Estimates from a network trained on simulations (not first-principles results):

ML-r²SCAN run on Sc3RuC4 on ZnS (001) finished: interfacial energy γ = -0.90 J/m²
an ML model of a learned potential run on amorphous Si19.1La13.2Sr10.2O36.2N21.3 finished: density ρ = 4.51 g/cm³